Estimated by a model fitted to DFT

[ML-predicted HSE06] monoclinic HfO2 [P21/c], Si_Hf-Co_i complex: binding energy (positive if they attract) (Si_Hf(-2) + Co_i(-1) → Si_Hf–Co_i(-3)) = 0.85 eV